ML-r2SCAN+rVV10 with HSE06 band edges predicts that a N-on-K antisite in CHKN2 (monopotassium cyanamide) (I212121, #24) (growth conditions most conducive to defect formation) (remark: further charges may be stable) has a formation energy (EF = Eg/2) of 3.61 eV. ML-r2SCAN predicts that a Pd3Al electrode on a-ZrO2, interfacial oxygen 2 nm⁻² (remark: a learned potential made the glass) has an unrelaxed W_sep of 2.55 J m-2. ML-HSE06 with spin–orbit coupling gives the InAs/AlxGa1−xAs (x = 0.4375) heterojunction grown on InP(001) (remark: this method failed a lab check) a barrier height for electrons going from the first layer to the second layer of 0.81 eV. ML-r2SCAN+U+rVV10 gives KPbPdCl5 (C2/c, #15) an estimated E_gap of 1.34 eV. ML-HSE06 gives Cs2Rb3Eu5Si5S20 (P21, #4) an estimated E_gap of 0.76 eV. ML-HSE06 gives Cs2Na2NpO5 (I4, #79) an estimated E_gap of 3.99 eV. ML-r2SCAN predicts that Ba3AlAs3 (Cmce, #64) has a mean κ_lat at 300 K with no phonon–isotope scattering (r2SCAN phonon BTE) of 1.07 W/m·K. ML-r2SCAN predicts that Li12Sc3AlO12 (Pc, #7) has a me* of 1.84 mₑ. ML-r2SCAN+rVV10 gives PbI2 monolayer supported on NiSi2(110) an unrelaxed work of adhesion of 0.26 J m-2. ML-r2SCAN predicts that La2Ti3Se (R-3m, #166) has an unscreened plasma frequency of 2.42 eV. ML-HSE06 predicts that KAc2ZnTe2As3 (P-3m1) has an estimated E_gap of 0.59 eV. ML-r2SCAN gives dilute-limit Ir incorporation in fcc platinum an enthalpy of dissolution of the solute from its elemental form of 0.07 eV. an ML model of a dielectric-dependent hybrid with spin–orbit coupling gives the SrZrO3/SrZrxSn1−xO3 (x = 0.5) heterojunction grown on LaAl0.75Sc0.25O3(001) (remark: this method failed a lab check) a barrier height for electrons going from the first layer to the second layer of 0.84 eV. ML-HSE06 with spin–orbit coupling predicts that In0.5625Ga0.4375As/In0.8125Ga0.1875As0.5P0.5 on Zn0.125Cd0.875Se(001) (remark: this method failed a lab check) has a barrier height for electrons going from the first layer to the second layer of 0.16 eV. ML-HSE06 gives Sc3PMg2 (C2/m, #12) an estimated E_gap of 0.00 eV. ML-r2SCAN predicts that amorphous iron-tantalum-zirconium (79 at.% Fe, 15 at.% Ta and 6 at.% Zr) (remark: a learned potential made the glass) has a formation energy E_f of 0.11 eV per atom.